Cs3CO3F (Pnnm, orthorhombic), (011)-oriented surface
functional: ML-r2SCAN meta-GGA
surface energy σ: 0.21 J m⁻²

amorphous Hf90Ni10 oxynitride with 64% N
functional: ML-r2SCAN meta-GGA
remark: a learned potential made the glass
zero-frequency dielectric constant: 25.6

Si5Ni2Mg3 (Cmcm, orthorhombic)
functional: ML-r2SCAN meta-GGA
electron-phonon resistivity at 300 K: 23.8 μΩ·cm

amorphous tellurium titanium germanium lanthanum oxide (Te0.69Ti0.16Ge0.11La0.04O1.98)
functional: ML-r2SCAN meta-GGA
remark: a learned potential made the glass
zero-frequency dielectric constant: 20.9